ML estimates (not simulated directly).

At the ML-HSE level, orthorhombic SrBGaO4 (space group Pmc21) shows an estimated direct gap Eg^dir of 5.71 eV.
At the ML-r²SCAN level, orthorhombic CuSiNi2RuW2 (space group Pnma) shows a vibrational Helmholtz energy A_vib at 100 K of 35.7 meV per atom.
At the ML-r²SCAN level, orthorhombic Y6Ga15Si3Pt14 (space group Fmmm) shows a maximum plasma energy ħω_p of 4.53 eV.
According to ML-r2SCAN+rVV10 shifted to the HSE06 gap, orthorhombic TlIrBr6 (space group Cmmm) has an optical constant n at 589 nm of 2.46.
At the ML-r²SCAN level, Ir2MnGa (space group Fm-3m) shows an E_form (SOC) of -0.46 eV/atom.
At the ML-HSE level, monoclinic AlGeF7 (space group P21/c) shows an estimated band gap with SOC of 7.81 eV.
According to ML-r²SCAN, trigonal Ti2Cu4Se3BrCl2 (space group P31m) has a V/N of 21.6 Å3/atom.
According to ML-r2SCAN+rVV10, the yttrium orthovanadate (110) (zircon type)/lanthanum(111) interface has a metal–substrate distance of 1.56 Å.